Machine-learning estimates, not calculations

Within estimated r2SCAN+rVV10, the P6₃/mmc RhTe(10-10)/Cmcm TlI(111) interface (remark: this method failed a lab check: work of separation) is found to have a work of separation per unit area of 0.29 J/m2.

Within estimated r2SCAN+rVV10, the Pm-3m ZrRh₃(110)/C2/c Nb₂O₅(100) interface (remark: this method failed a lab check: work of separation) is found to have a work of separation per unit area of 2.13 J/m2.